Estimates, from a fitted model

# ML-estimated band gap [eV]; ML-estimated total thermal conductivity [W/(cm K)]; ML-estimated volume per atom [Å³]
Ca3Cd2(BrO2)2 = 3.67, 0.0251, 17.50
Ga2TaTe4 = 0.44, 0.0121, 29.0
Y2SeO2 = 3.69, 0.082, 17.14
AgLuGe2O2S0.4Se3.6 = 2.20, 0.0074, 22.0
TeS = 1.38, 0.0191, 27.7
Nd2Se5Zr = 0.95, 0.0109, 23.7
CsNb(AsO4)2 = 3.71, 0.0219, 17.05
RbY(Te2O5)2 = 3.57, 0.0114, 17.14
Bi1.94Sb0.06Te2Se = 0.26, 0.0088, 32.2
Ca2BrF3 = 7.90, 0.0279, 16.69
Cs3Ga1.46Bi0.54Br9 = 2.69, 0.00294, 36.4
Hg7.5As4Cl5.5Br0.5 = 1.86, 0.00480, 25.9
Pr1.8Nd0.2Sn2S7 = 1.56, 0.0086, 22.6
SrLi6Y2Hf2O11 = 5.68, 0.0215, 11.58
BiPPdO5 = 2.04, 0.0342, 13.79
Na2Nd2Cr3BiO13 = 1.53, 0.0160, 14.02